Predictions of a model fitted to DFT for known or invented materials.

Within ML-r2SCAN meta-GGA, La2GaZn6 [Fm-3m, cubic] is found to have a Drude plasma frequency of 4.1 eV.

Sr6IrSn2 [P-62m, hexagonal] was studied in ML-r2SCAN meta-GGA, where its Drude plasma frequency equals 1.7 eV.